Surrogate-model predictions

compound; functional; remark; result
wurtz-stannite AgCd2GaS4(010) covered by trigonal ZrTe2(0001); estimated r2SCAN+rVV10; this method failed a lab check: work of separation; separation work 0.4 J m-2
orthorhombic PbO(100) covered by cubic Li3Sb(111); estimated r2SCAN+rVV10; -; separation work 0.4 J m-2
C2/m Nb2Se(001) on Cmcm SrSn(010); estimated r2SCAN+rVV10; -; separation work 0.9 J m-2
bcc Nb(100) covered by cubic Ca(100); estimated r2SCAN+rVV10; -; separation work 1.7 J m-2
orthorhombic ScAlN2(010) [wurtzite (10-10)] covered by cubic Si(100); estimated r2SCAN+rVV10; -; separation work 2.2 J m-2
orthorhombic ScAlO3(001) covered by monoclinic ZrS3(001); estimated r2SCAN+rVV10; -; separation work 0.4 J m-2
Li(110) on LiF(110); estimated r2SCAN+rVV10; this method failed a lab check: a work of adhesion's change between two substrates; ideal work of separation (W_sep) 0.8 J m-2
rhombohedral PtTe(0001) covered by hexagonal WC(10-10); estimated r2SCAN+rVV10; -; separation work 1.1 J m-2
orthorhombic In4Se3(010) covered by CsCl-type ThTe(100); estimated r2SCAN+rVV10; this method failed a lab check: work of separation; separation work 1.9 J m-2
Pm-3n Nb3Au(111) on Fm-3m Fe3Al(111); estimated r2SCAN+rVV10; -; separation work 5 J m-2
tetragonal CuInSe2(110) covered by L21 Co2FeAl(100); estimated r2SCAN+rVV10; this method failed a lab check: work of separation; separation work 2.1 J m-2
β′-TaRu(111) covered by trigonal Ti2O(10-10); estimated r2SCAN+rVV10; -; separation work 5 J m-2
cubic Ni3Ge(100) covered by oP10-CrB4(101); estimated r2SCAN+rVV10; -; separation work 4.8 J m-2
bcc Ta(100) covered by D022 NbGa3(101); estimated r2SCAN+rVV10; -; separation work 4.1 J m-2
Cmcm ZrSi(001) on P63/mmc AgCoO2(0001); estimated r2SCAN+rVV10; this method failed a lab check: work of separation; separation work 2.3 J m-2
hexagonal SrAs(10-10) covered by α-Ga(111); estimated r2SCAN+rVV10; this method failed a lab check: work of separation; separation work 1.4 J m-2
cubic BeS(100) covered by β-W(100); estimated r2SCAN+rVV10; this method failed a lab check: work of separation; separation work 2.8 J m-2
hexagonal Ru(0001) covered by tetragonal YB4(001); estimated r2SCAN+rVV10; -; separation work 3.3 J m-2
hexagonal CuScO2(11-20) covered by cubic SrTiO3(100); estimated r2SCAN+rVV10; -; separation work 1.6 J m-2
tetragonal Pt3Ge(101) covered by cubic CoSi2(110); estimated r2SCAN+rVV10; -; separation work 3.5 J m-2
rutile IrO2(110) covered by bcc Mo(111); estimated r2SCAN+rVV10; -; separation work 3.7 J m-2
Fm-3m Au(111) on R-3m KDyS2(0001); estimated r2SCAN+rVV10; this method failed a lab check: work of separation; separation work 0.4 J m-2
hexagonal MgTe(11-20) covered by fcc Pt(111); estimated r2SCAN+rVV10; this method failed a lab check: work of separation; separation work 1.7 J m-2
R-3m HgIn(01-12) on P4mm BaTiO3(210); estimated r2SCAN+rVV10; this method failed a lab check: work of separation; separation work 0.9 J m-2